Neural-network predictions for known or invented materials (not first-principles results)

Formula	Symmetry	Case	Theory	Remark	Result
non-crystalline arsenic-antimony-tellurium-selenium (8 at.% As, 23 at.% Sb, 35 at.% Te and 34 at.% Se)	-	-	ML-r2SCAN+rVV10	a learned potential made the glass	formation energy -0.03 eV/atom
CsRbHf12N2O22	Pnnn	-	ML-HSE	-	predicted band gap 4.53 eV
ZnIn3Ga3Ge2	P-62m	-	ML-r²SCAN	-	plasma frequency 6.83 eV
interface between Tl(0001) and TiO2-terminated cubic perovskite-structured BaTiO3(001)	-	-	ML-r2SCAN+rVV10 with HSE06 band edges	-	electron barrier -0.03 eV
cesium thallium tantalum oxide CsTl2TaO4	Imm2, orthorhombic	-	ML-r²SCAN	-	bulk modulus 20.0 GPa
amorphous SiO2/HfO2 interface modified by an oxide layer of 50 at.% B and 50 at.% W on a cation basis	-	-	ML-r²SCAN	a learned potential made the glass; this method failed a lab check; the HfO2 is largely crystalline	threshold shift -0.211 V
H4 Na1 Se1	Pmmm, orthorhombic	-	ML-r²SCAN	-	predicted band gap 3.09 eV
InSe monolayer supported on Pd(100)	-	-	ML-r2SCAN+rVV10	-	unrelaxed work of separation 1.38 J/m²
Ta6Mn6Te3N5	Pmm2	-	ML-r²SCAN	-	shear modulus 58 GPa
Li6 Mo1 N7 Ni1 Si2	P42/nmc, tetragonal	-	ML-r²SCAN	-	hole mass 4.8 m_e
hexagonal Hf(0001)/orthorhombic Ba2In2O5(100) contact	-	-	ML-r2SCAN+rVV10 with HSE06 band edges	this method failed a lab check	electron barrier -0.09 eV
Ba-Sr-Ca compound Ba3Sr3Ca8	C2/m, monoclinic	(001) face	ML-r²SCAN	-	work function 2.57 eV
orthorhombic LaBO3(011)/hexagonal GaN(11-20) interface	-	-	ML-r2SCAN+rVV10 with HSE06 band edges	-	valence offset (film less substrate) -1.56 eV
La-In-Ag compound La5In14Ag16	P4/mmm, tetragonal	-	ML-r²SCAN	-	shear modulus 28.7 GPa
non-crystalline silver-germanium-tellurium-selenium (8 at.% Ag, 10 at.% Ge, 18 at.% Te and 64 at.% Se)	-	-	ML-r2SCAN+rVV10	a learned potential made the glass	Young's modulus 19.3 GPa
Ti-Sn compound Ti5Sn2	Cmcm, orthorhombic	-	ML-r²SCAN	-	predicted band gap 0.00 eV